Q: What does ML-HSE06 give for ZrSb4SiO7(NdO3)2 in P1, triclinic?
A: The high-frequency dielectric constant is 4.10.

Task: estimate the ML-r²SCAN result for a single Co ↔ Al site swap in MnCoAlSi in Pmmm, orthorhombic (charge: 0).
Answer: close anti-site pair energy 1.74 eV